Worth remembering: In2Ge0.9Sn0.1Te3 has an ML-estimated band gap energy of 1.03 electronvolts.
Worth remembering: La5BeSiAsO9 has an ML-estimated band gap energy of 2.72 electronvolts.
Worth remembering: BaYC4N7 has an ML-estimated band gap energy of 4.60 electronvolts.
Worth remembering: CaGa2H12C2S14 (P-1, no. 2) has an ML-estimated band gap energy of 3.06 electronvolts.